Approximate values: calculated results with some random noise added.

The approximate r²SCAN with hybrid band edges functional places the VBO (Si − Be0.8Al0.2O1.1) for amorphous Be0.8Al0.2O1.1 on Si (remark: a learned potential made the glass; this method failed its lab check) at 4.96 eV.
Here the energy difference ΔE (Si site in the bulk-like region of Si0.75Ge0.25 minus main interfacial site) for a substitutional Ga impurity (Ge or Si site) at the Si0.75Ge0.25-on-Si(001) interface (2D concentration of 1.69×10¹⁴ atoms per cm²) (remark: the alloy is an ordered stand-in) is given by approximate HSE as about -0.09 eV.
The CBO (LaOCl − PbFI) for the 2D heterostructure LaOCl/PbFI, according to approximate r²SCAN+rVV10 with HSE06 band edges, is 2.2 eV.
With exchange and correlation described by approximate HSE06 with spin–orbit coupling, the change in electron barrier height (ΔΦ_B,n) for As for Si in plane 5 (site 8, with 4 Si as neighbours) at a contact of amorphous Ti0.50Si0.50 on Si, wide sample 1 is -0.5 eV.
As for the N-Mn pair (N_i–Mn_Ga) in gallium mononitride, the (2+/+) CTL above the VBM with approximate HSE comes out at about 0.4 eV.
